Surrogate-model predictions

Q: What does surrogate DFT-HSE06 give for Y on Hf's site next to interstitial Li in monoclinic HfO2 [P21/c]?
A: The pairing energy for Y(Hf)⁻¹ + Liᵢ⁻¹ ⇌ (Y(Hf)–Liᵢ)⁻² (energy cost of separating the pair) is -0.02 eV.

Task: estimate the ML-predicted DFT-r2SCAN result for interstitial Cd (Cdᵢ) diffusion in cubic carborundum [F4̄3m] (3C, 2+ charge state).
Answer: migration barrier 1.98 eV